Source of all values: a machine-learned model estimating the named method's output, not calculations or measurements. Some random noise has been added.

As for a film of Pb(111) on Al-terminated Ti2AlC(0001) with H at an areal density of 11.0 nm^-2 at the interface (remark: not checked against measurements), the work of adhesion (energy per area to part the interface into relaxed surfaces, leaving the impurity where the energy is lower) with ML-estimated r²SCAN comes out at 0.4 J m-2.
The short answer is that the ML-estimated r2SCAN+rVV10 work of adhesion (energy per area to part the interface into relaxed surfaces, leaving the impurity where the energy is lower) for an overlayer of Nb(110) on NaCl(110) with H at 0.41 monolayer coverage at the buried interface (remark: this method failed a lab check: a work of adhesion's change between two substrates) is 0.7 J m-2.
[ML-estimated r2SCAN+rVV10] The relaxed interfacial work of separation for the W(110)/PtSi(111) boundary decorated with 6.8 H atoms per square nanometre (remark: this method has passed no lab check, and failed one on pairs that react) is 2.8 J m-2.
For the Ga(010)-on-corundum-type Al2O3(01-12) interface carrying Cl impurities at 1.2e15 cm⁻² (remark: this method failed a lab check: a work of adhesion's change between two substrates), we find the ML-estimated r2SCAN+rVV10 interfacial work of separation (both surfaces relaxed, impurity retained by the one that binds it more strongly) to be about 0.7 J m-2.
In ML-estimated r2SCAN+rVV10, the interfacial work of separation (both surfaces relaxed, impurity retained by the one that binds it more strongly) associated with the RuAl(110)/WB(112) stack with H impurities at 1.3e15 cm⁻² between the layers (remark: this method has passed no lab check, and failed one on pairs that react) is 2.4 J m-2.
Question: For a film of Ce(001) on TaSi2(10-11) with 9.9 atoms of C per square nanometre at the interface (remark: this method has passed no lab check, and failed one on pairs that react), what is the interfacial work of separation (both surfaces relaxed, impurity retained by the one that binds it more strongly) in ML-estimated r2SCAN+rVV10? Answer: 2.5 J m-2.
With ML-estimated r2SCAN+rVV10, the work of separation after relaxation for Au(111) on SrO(001) with 7.6e14 atoms/cm² of C between them (remark: this method failed a lab check: a work of adhesion's change between two substrates) is 0.2 J m-2.
The value we adopt for the ML-estimated r2SCAN+rVV10 relaxed work of adhesion of the Ti(0001)/AlF3(10-10) junction incorporating N impurities at 9.2e14 cm⁻² (remark: this method failed a lab check: a work of adhesion's change between two substrates) is 1.6 J m-2.
In the case of the Rh(111)/Ni2B(101) junction incorporating a sheet density of 3.9e14 Zr atoms per cm² (remark: not checked against measurements), the relaxed work of separation from ML-estimated r²SCAN is 3.4 J m-2.
For a system consisting of the interface between Mo(110) and CoSi(110) containing a sheet density of 8.6e14 S atoms per cm² (remark: this method has passed no lab check, and failed one on pairs that react), the ML-estimated r2SCAN+rVV10 relaxed work of separation is about 0.77 J m-2.
For Mo(110) deposited over an amount of S equivalent to 1/2 ML on tetragonal zirconia-type ZrO2(001) (remark: this method failed a lab check: a work of adhesion's change between two substrates), the film-substrate work of separation (including relaxation, with the impurity remaining on the surface where it is more stable) at the ML-estimated r2SCAN+rVV10 level of theory is about 0.23 J m-2.
